Within ML-r2SCAN+U+rVV10, TlCrO2F2 [Pmm2, #25] is found to have a distance to the next valence band of its spin of 0.26 eV.
Within ML-r2SCAN+U, Sr2VScO5 [Ima2] is found to have a distance to the next valence band of its spin of 0.01 eV.
Ni2RuAlO5 [Ima2, #46] was studied in ML-r2SCAN+U, where its distance to the next valence band of its spin equals 0.06 eV.
Within ML-r2SCAN+U, AlFe5AgF19 [Pnnm, #58] is found to have a distance to the next valence band of its spin of 0.01 eV.